ML estimates (not calculations):

Within ML-r²SCAN, Ru₂ZrIn intermetallic in P4/mmm is found to have a bare plasma frequency ω_pl of 4.56 eV.